The numbers that follow are not calculations or measurements: all are machine-learned estimates of what the specified method would give. Some random noise has been added.

Question: For an interstitial Au atom located at the Si(110)/NbH2 boundary (remark: an idealized interface), what is the interfacial dopant segregation energy in surrogate r2SCAN? Answer: -2.41 eV.
For C on the S sublattice paired with the Cu interstitial at nearest-neighbour distance in ZnS, surrogate HSE06 gives the neutral-pair binding energy as 3.2 eV.
The surrogate r2SCAN functional places the dopant segregation energy for one Pd atom in an interstitial position at the V3Si/SiGe(110) interface (remark: an idealized interface) at -1.64 eV.
Going by surrogate r2SCAN, the bulk-to-interface segregation energy for Te occupying one Si site placed at the amorphous Hf0.7Al0.3O1.59N0.18-on-SiGe(001) interface (remark: an idealized interface; a learned potential made the glass) should be -0.6 eV.
For Si containing a single Cr interstitial attached to a cluster of three Mg substituted next to a vacancy, surrogate HSE06 gives the incremental binding energy (separate cluster and interstitial minus the combined complex, all neutral) as 1.7 eV.
In surrogate r2SCAN, the segregation energy per dopant atom associated with Ag at an interstitial site at the boundary between SiGe(001) and a film of alpha-FeSi2 (remark: an idealized interface) is about -2.3 eV.
What does surrogate r2SCAN give for the interface segregation energy of H at an interstitial site at the junction of Hf3Ge2 and Si(001) (remark: an idealized interface)? about -0.7 eV.
Entry for MoS2 (P63/mmc) containing an empty S lattice site and the Fe interstitial as nearest neighbours (remark: all defects neutral): surrogate HSE06 pairwise binding energy = 0.72 eV.
Method: surrogate HSE06; property: binding energy (cost of moving the two defects far apart, all species neutral); structure: substitutional O on the Si site next to Fe occupying one Ge site in SiGe (F-43m); value: about 1.92 eV.
Within the surrogate r2SCAN approximation, the segregation energy (dopant energy at the best interface site minus that inside the semiconductor) for the Mn_i defect placed at the Yb-on-Si(110) interface (remark: an idealized interface) takes the value -1.7 eV.
In the surrogate HSE06 description of an extra N atom between lattice sites with a single Au interstitial as its nearest neighbour in SnO2, the binding energy (energy released when two neutral defects form a neutral pair) is 1.3 eV.
The surrogate r2SCAN+rVV10 data give the impurity-modified work of separation for Al3Sc(111) deposited over 1.3e15 atoms/cm² of H on TiSi(001) (FeB structure) (remark: this method has passed no lab check, and failed one on pairs that react) as 1.49 J/m2.
Going by surrogate HSE06, the neutral complex binding energy for B at an interstitial site adjacent to an extra F atom between lattice sites in TiO2 (P42/mnm) should be 3.9 eV.
Evaluating the pair binding energy (neutral charge states, negative if unbound) for the nearest-neighbour pair of C occupying one Si site and interstitial Al in HfSiO4 (I41/amd) with surrogate HSE06 gives 2.6 eV.
Q: What is the surrogate r2SCAN+rVV10 relaxed work of separation (impurity left on the energetically preferred surface) for an interface holding S at a coverage of 2/3 ML between Ta(110) and δ-MoN-type MoN(10-10) (remark: this method has passed no lab check, and failed one on pairs that react)? A: 0.73 J/m2.
The surrogate HSE06 functional places the pairwise binding energy for P substituting for O and the Nb_i defect on neighbouring sites in tetragonal SrTiO3 (remark: all defects neutral) at 4.2 eV.
Note on the vacancy-centred BGa3V cluster in Si: full dissociation energy (cost of separating the cluster into a vacancy and individual dopants, all neutral) with surrogate HSE06 is about 4.7 eV.
